Estimated by a model fitted to DFT

When Co(0001) bonded to ilmenite-type ZnTiO3(10−14) is calculated with ML-estimated r²SCAN+rVV10 (remark: this method failed a lab check: a work of adhesion's change between two substrates), the work of separation is 1.5 J/m².